At the ML-r2SCAN meta-GGA level, Zr2Gd2O5Se2 [I4/mmm] shows an electronic permittivity of 5.60.

At the ML-r2SCAN meta-GGA level, Na3V8Ag21O32 [P2221] shows an electronic permittivity by r2SCAN of 5.21.

At the ML-r2SCAN meta-GGA level, CsLiZnO2 (cesium lithium zinc oxide) [C2/c] shows an electronic permittivity of 3.48.

At the ML-r2SCAN meta-GGA level, La4Ti3O12 (lanthanum titanium oxide) [R-3] shows an electronic permittivity by r2SCAN of 5.44.

At the ML-HSE06 hybrid DFT level, SrCa2Nd6O12 [Pm] shows an electronic permittivity of 3.86.

According to ML-r2SCANh, Ca2OBr2 [P21/c] has an electronic permittivity of 3.26.

According to ML-r2SCAN meta-GGA, LaCr3O6 (lanthanum chromium oxide) [Pnma] has an electronic permittivity by r2SCAN of 5.46.

At the ML-HSE06 hybrid DFT level, Co2PO4F [Cc] shows an electronic permittivity of 2.96.